Provenance: each value below was estimated by a machine-learned model emulating the named method, and none was calculated or measured. Some random noise has been added.

The ML-predicted r²SCAN number for the segregation energy (final minus initial energy as the dopant leaves the semiconductor interior for the best interface site) of Fe at an interstitial site at the junction of YPb₃ and Ge(001) (remark: an idealized interface) is -2.3 eV.
We consider N on a host lattice site at the Si(111) face beneath a layer of CaGe₂ (CaSi2 type) (remark: an idealized interface), for which the ML-predicted r²SCAN segregation energy (energy change on moving the dopant from inside the semiconductor to its most stable interface site) is -1.5 eV.
In the case of As substituting for Si at the buried interface of Co-covered Si(001) (remark: an idealized interface), the segregation energy per dopant atom from ML-predicted r²SCAN is -0.8 eV.
Based on ML-predicted r²SCAN, the segregation energy (dopant energy at the best interface site minus that inside the semiconductor) for the W_i defect sitting between the a-Y₀.₆B₀.₄O₁.₅ film and the Si(001) surface (remark: an idealized interface; a learned potential made the glass) is estimated at 0.1 eV.
For Zr₂Ag on Ge(001) with substitutional Sb on the Ge site at the interface (remark: an idealized interface), we find the ML-predicted r²SCAN segregation energy per atom (most stable interface position minus a position inside the semiconductor) to be -1.30 eV.
The short answer is that the ML-predicted r²SCAN bulk-to-interface segregation energy for a substitutional Sb atom at the junction of Y₅Ge₃ and Si(001) (remark: an idealized interface) is about -0.8 eV.
Turning to a single Nb interstitial at an interface site in the ScNi₂Ga/Si(111) stack (remark: an idealized interface), the ML-predicted r²SCAN bulk-to-interface segregation energy amounts to -1.9 eV.
For S at an interstitial site at the interface of a-Ta₀.₆Si₀.₄O₂.₃ on Si(001) (remark: an idealized interface; a learned potential made the glass), the interface segregation energy (referenced to the dopant inside the semiconductor, negative if the best interface site attracts it) at the ML-predicted r²SCAN level of theory is about -1.8 eV.
In the case of NbH₂ on Si(110) with interstitial Mo at the interface (remark: an idealized interface), the segregation energy (best interface site versus semiconductor bulk, negative values favour pile-up) from ML-predicted r²SCAN is -1.8 eV.
Estimated solute segregation energy (energy with the dopant at its preferred interface site less that with it in the semiconductor) for the Pt/Si(110) interface with one Al atom in place of a host Si atom (remark: an idealized interface) (ML-predicted r²SCAN): about -1.6 eV.
Question: For one Hf atom in an interstitial position at the interface of Sc₃Si₅ on SiGe(110) (remark: an idealized interface), what is the interface segregation energy in ML-predicted r²SCAN? Answer: about -3.0 eV.
Checked the ML-predicted r²SCAN interfacial segregation energy (energy at the preferred interface site, taking the semiconductor interior as zero) for a single N interstitial in the interfacial region of ScRu/Si(001) (remark: an idealized interface) and got -1.7 eV.
The short answer is that the ML-predicted r²SCAN segregation energy (final minus initial energy as the dopant leaves the semiconductor interior for the best interface site) for the Hf₅Ge₃/SiGe(110) interface with the N interstitial (remark: an idealized interface) is -1.86 eV.
The value we adopt for the ML-predicted r²SCAN best-site segregation energy (interface minus semiconductor interior) of Al on a host lattice site at an interface site in the Pd₂Si/Ge(111) stack (remark: an idealized interface) is -1.1 eV.
For an interface between PtGe and Si(111) containing interstitial Li (remark: an idealized interface), the dopant segregation energy (best interface site relative to the semiconductor interior, negative if the interface is preferred) expected from ML-predicted r²SCAN is -0.6 eV.
At the ML-predicted r²SCAN level, the segregation energy (dopant energy at the best interface site minus that inside the semiconductor) for As at a site normally held by Si at the junction of Sc and SiGe(110) (remark: an idealized interface) is -1.2 eV.
For the solute segregation energy (energy with the dopant at its preferred interface site less that with it in the semiconductor) for the S interstitial at an interface site in the ZrSi/Si(110) stack (remark: an idealized interface), the ML-predicted r²SCAN value is -1.7 eV.
